Surrogate-model predictions

formula; functional; remark; work of separation W_sep [J/m^2]
film of TiSi(110) on β-W(100); surrogate r2SCAN+rVV10; -; 4.62
film of HfS3(001) on Y2O3(110); surrogate r2SCAN+rVV10; -; 0.57
film of YMg(100) on Cu(111); surrogate r2SCAN+rVV10; -; 2.74
film of Ti2InN(0001) on NbC(100); surrogate r2SCAN+rVV10; -; 4.05
Pm-3n Nb3Au(111) on Cmcm ScSi(010); surrogate r2SCAN+rVV10; -; 2.87
film of ScAl3(100) on Ni3Se2(01-12); surrogate r2SCAN+rVV10; -; 1.93
Re(0001) bonded to corundum-type Ga2O3(11−20); surrogate r2SCAN+rVV10; this method failed a lab check: a work of adhesion's change between two substrates; 2.04
Cu(111) bonded to LaAlO3(11−20); surrogate r2SCAN+rVV10; this method failed a lab check: a work of adhesion's change between two substrates; 1.04
P63/mmc Tb(0001) on P4/mbm Ta3B2(100); surrogate r2SCAN+rVV10; -; 3.89
film of Zr3Ge(100) on Cu3NbSe4(100); surrogate r2SCAN+rVV10; this method failed a lab check: work of separation; 2.06
film of Zn2PN3(100) on PtF4(100); surrogate r2SCAN+rVV10; -; 1.18
film of PtSi(011) on ThRh3(111); surrogate r2SCAN+rVV10; -; 4
film of Ga(111) on ScNi2(110); surrogate r2SCAN+rVV10; -; 3.58
film of ScPd3(110) on SrHg(110); surrogate r2SCAN+rVV10; -; 2.88
Pnma YScO3(001) on P-4m2 AlInAs2(100) [zincblende (110)]; surrogate r2SCAN+rVV10; -; 1.99
film of LuVO4(100) on tetragonal ZrO2(101); surrogate r2SCAN+rVV10; -; 1.42
Cmcm Pd3S(001) on R3m MoS2(0001); surrogate r2SCAN+rVV10; this method failed a lab check: work of separation; 1.04
film of Ti2O3(01-12) on cubic ZrO2(110); surrogate r2SCAN+rVV10; this method failed a lab check: work of separation; 2.23
film of PrMg(110) on VN(100); surrogate r2SCAN+rVV10; -; 2.1
Pm-3m NiAl(110) on R3m NiS(02-21); surrogate r2SCAN+rVV10; -; 1.81
film of YbIn(100) on LaPd3(100); surrogate r2SCAN+rVV10; -; 3.08
film of HoTe(100) on MgCl2(0001); surrogate r2SCAN+rVV10; this method failed a lab check: work of separation; 0.28
film of Ag2ZnSiS4(010) on MgAl2C2(10-11); surrogate r2SCAN+rVV10; -; 1.03
film of β-W(100) on RbHgF3(100); surrogate r2SCAN+rVV10; this method failed a lab check: work of separation; 3.61